Estimates, from a fitted model

compound | ML-estimated Debye temperature Θ_D [K]
tetragonal HoRh2Ge2Ir (I4/mmm, No. 139): 320
HfNb0.2Mo0.8TiVZr: 230
La2Pt2S2O5 (I4/mmm): 310
NbPbTi: 230
Zn17N2: 280
SrIn3Pd (I4mm): 210
LaLu3Al12: 390
LaMoPO: 330
Sr2Pd3CuGa4: 230
P3Ru: 570
CsSb0.25Bi1.75: 120
Ti(WO4)2: 340
BaRh2Sn2: 220
ErHfSi2: 370
Sr2YCuO6: 430
O5SiB2: 750
ErFe2P2: 410
Mn(TbTe2)2: 180
Zn0.8Sr0.2O: 390
HfLi2In: 290
In0.92Pd0.222Si0.666Au0.192: 240
cubic Mn6Nb6N (Fd-3m, No. 227): 420
Hf2SnN: 280
Na0.4Ca0.6Cu3Ru4O12: 520
Al2Ir3: 350
CsCaP: 200
NSn2: 230
Ca3NiVO6: 480
Mg3Bi1.98Te0.02: 170
Ca3CoPdO6: 440
Sr5As3: 230
YbAgCu3Si: 270